Surrogate-model predictions

With estimated HSE06, we obtain for a single Mn interstitial next to Sr at a site normally held by Hf in polar orthorhombic HfO2 a pair binding energy (Sr_Hf(-2) + Mn_i(-1) → Sr_Hf–Mn_i(-3)) of 0.05 eV.
Calculations on the Li_Si-Cu_i complex in α-quartz SiO2 with ML-estimated HSE06 (remark: shallow levels aren't counted) yield a transition level for +1/0 relative to the VBM of 2.06 eV.
Calculations on a complex of the Y_Ga substitutional defect and Cd substituting for Ga at nearest-neighbour separation in wurtzite GaN with ML-HSE06 yield a complex binding energy with E_F at the conduction band's bottom of 0.01 eV.
Calculations on the Cl_i defect with Al at a site normally held by Ga as its nearest neighbour in zinc-blende GaAs with ML-predicted HSE06 yield a binding energy (positive if they attract) (between neutral defects) of 0.28 eV.
With estimated HSE06, we obtain for Cd replacing an Al atom next to interstitial Cu in α-Al2O3 a binding energy (positive if they attract) (between neutral defects) of 7.38 eV.
With surrogate HSE06, we obtain for vacancy-mediated Br diffusion in TiO2 (P42/mnm) (rutile, on O's site, paired with a vacancy of O, charge +1) a hopping barrier for long-range diffusion of 2.76 eV.
With ML-estimated HSE06, we obtain for a complex of substitutional Nb on the Zr site and an extra Co atom between lattice sites at nearest-neighbour separation in monoclinic ZrO2 (remark: shallow levels aren't counted) a +3/+2 level relative to the VBM of 2.41 eV.
With ML-predicted HSE06, we obtain for a native O interstitial next to a vanadium interstitial in InGaZnO4 (P2/m, #10) (alloy with ordered site occupancy) (remark: shallow levels aren't counted) a (+3/+1) thermodynamic transition level above the valence band edge of 1.37 eV.
Calculations on Lu atom at an interstitial site with charge +3 in bixbyite Y2O3 with estimated r2SCAN yield a diffusion barrier of 1.94 eV.
With surrogate HSE06, we obtain for the first-neighbour pair formed by N substituting for B and Zn substituting for B in hexagonal BN (remark: shallow levels aren't counted) a ε(+1/0) referenced to the valence band edge of 1.55 eV.
With ML-predicted HSE06, we obtain for Te occupying one O site directly beside N on the O sublattice in monoclinic Ga2O3 a binding energy (positive if they attract) (Fermi level at the host's own trapped hole's level) of -2.01 eV.
Calculations on a complex of substitutional Bi on the Si sublattice and interstitial Ni in 3C-SiC (F-43m) with estimated HSE06 (remark: shallow levels aren't counted) yield a ε(+2/+1) above the valence band maximum of 0.38 eV.